orthorhombic NdPtGe2 (space group No. 63), V_Pt⁰ defect, Pt-rich
functional: ML-r²SCAN
formation enthalpy: 2.34 eV

monoclinic Mg4ZnAs3Se10S (space group No. 15)
functional: ML-r2SCAN+rVV10
shear modulus: 14.4 GPa

film of Ru2P on In2AsP(110)
functional: ML-r²SCAN
interface energy E_int: 0.81 J/m^2

interface of InGaP (50% In) with GaAsP (50% P) (substrate: In0.5625Ga0.4375As0.3125P0.6875(001))
functional: ML-HSE06 + spin-orbit coupling
remark: this method failed a lab check
valence-band edge of In0.5Ga0.5P above that of GaAs0.5P0.5: -0.34 eV

Ac2SeSF2 (space group P-3m1)
functional: ML-r²SCAN
effective mass (holes): 1.21 m0

Sc5Si3(0001) (P63/mcm) deposited on Ge4As2Te7(0001) (R-3m)
functional: ML-r2SCAN+rVV10
remark: this method failed a lab check
work of separation W_sep: 1.96 J/m^2

Th5N6F2 (space group R-3m)
functional: ML-r²SCAN
direction-averaged coefficient of linear thermal expansion (CLTE) at 300 K: 8.5 10⁻⁶/K

monoclinic Zr6U21Ta4V6N42 (space group No. 8)
functional: ML-r²SCAN
shear modulus: 122 GPa

Ge38S25Se30Si7 glass
functional: ML-r2SCAN+rVV10
remark: a learned potential made the glass
formation energy per atom (E_form): -0.23 eV/atom

cubic PbAu4F12 (space group No. 229)
functional: ML-r²SCAN
free-carrier plasma frequency: 3.07 eV

As17Ge13Se35Si9Te26 glass
functional: ML-r2SCAN+D3
remark: a learned potential made the glass
predicted band gap E_g excluding band-tail states: 1.38 eV

Nb(110) on SrMoO4(112) (scheelite structure)
functional: ML-r2SCAN+rVV10
remark: this method failed a lab check
work of separation W_sep: 1.71 J/m^2